# Learned estimates of DFT results for real and hypothetical materials

ML-r2SCAN+U run on Mg2(O3)(CrO4) (Pmn2_1) (remark: without LO-TO splitting) finished: ω_max(Γ) = 1129 cm-1
ML-r2SCAN+U+rVV10 run on Mn(S2)F2 (R3m) (remark: without LO-TO splitting) finished: ω_max(Γ) = 534 cm-1
ML-r2SCAN+rVV10 run on Sr8Bi5F19 (Cm) (remark: without LO-TO splitting) finished: ω_max(Γ) = 384 cm-1
ML-r2SCAN run on Mg3Si5GeAs10 (Imm2) (remark: without LO-TO splitting) finished: ω_max(Γ) = 422 cm-1
ML-r2SCAN run on ZrTa2C3 (Immm) (remark: without LO-TO splitting) finished: ω_max(Γ) = 662 cm-1
ML-r2SCANh run on Ba2Ge2As3P (C2) (remark: without LO-TO splitting) finished: ω_max(Γ) = 356 cm-1
ML-r2SCAN run on Mg2In2SeS4 (P-3m1) (remark: without LO-TO splitting) finished: ω_max(Γ) = 397 cm-1
ML-r2SCAN run on Zr4AlRuO8 (P1) (remark: without LO-TO splitting) finished: ω_max(Γ) = 694 cm-1
ML-r2SCAN run on Ti2GeIn (P2_1/m) (remark: without LO-TO splitting) finished: ω_max(Γ) = 301 cm-1
ML-PBEsol+U run on EuIr4In2Sn4 (I-42m) (remark: without LO-TO splitting) finished: ω_max(Γ) = 242 cm-1
ML-r2SCAN+rVV10 run on CoCH3PO3·H2O (P21) (remark: without LO-TO splitting) finished: ω_max(Γ) = 3575 cm-1
ML-r2SCAN+U run on CrV(PO4)2 (Pmn2_1) (remark: without LO-TO splitting) finished: ω_max(Γ) = 1203 cm-1
ML-r2SCAN+rVV10 run on SrThP2 (R-3m) (remark: without LO-TO splitting) finished: ω_max(Γ) = 281 cm-1
ML-r2SCAN run on Zr6Ti2Zn3Sn (Cm) (remark: without LO-TO splitting) finished: ω_max(Γ) = 242 cm-1
ML-r2SCANh run on Fr5Tl5Re2O12 (P3) (remark: without LO-TO splitting) finished: ω_max(Γ) = 881 cm-1
ML-r2SCAN run on SrGd2Al2O7 (I4/mmm) (remark: without LO-TO splitting) finished: ω_max(Γ) = 746 cm-1